Rough figures, taken from calculations and perturbed at random

ferroelectric orthorhombic HfO2, nearest-neighbour pair of a single O vacancy and the Y_Hf substitutional defect | approximate HSE06 | binding energy (positive if they attract) (Fermi level at mid-gap) 0.23 eV